Learned estimates of DFT results for possibly hypothetical materials (not simulated directly):

formula  space group  method  remark  result
Ni<sub>3</sub>BC  Cmm2, #35  ML-r2SCAN  -  formation energy from the elements -0.01 eV/atom
AgMnO3  P-1  ML-HSE06  -  estimated band gap 1.03 eV
As<sub>2</sub>Te<sub>3</sub>(201) [C2/m]/BaAgP(10-12) [P6<sub>3</sub>/mmc] heterojunction  -  ML-r2SCAN+rVV10 with HSE06 band edges  -  valence band offset ΔE<sub>v</sub> (positive if lower in BaAgP) -0.55 eV
4H-SiC(0001)–ZrTe<sub>3</sub> interface  -  ML-r2SCAN with HSE06 band edges  this method failed a lab check  Schottky barrier Φ<sub>n</sub> 0.86 eV